Estimated by a model fitted to DFT

{"formula": "ordered Hf₀.₅Zr₀.₅O₂", "sg": "Pc, #7", "case": "defect pair of substitutional Fe on the Zr site and substitutional Cd on the Hf site, ordered alloy structure", "xc": "ML-DFT-HSE06", "binding energy E_b for Cd_Hf¹⁻ + Fe_Zr¹⁻ → (Cd_Hf–Fe_Zr)²⁻ (positive if bound) [eV]": 0.36}
{"formula": "ZB indium(III) phosphide", "case": "defect pair of a K interstitial defect and substitutional Ga on the In site", "xc": "ML-predicted DFT-HSE06", "binding energy E_b for Fermi level in the middle of the gap (positive if bound) [eV]": 0.06}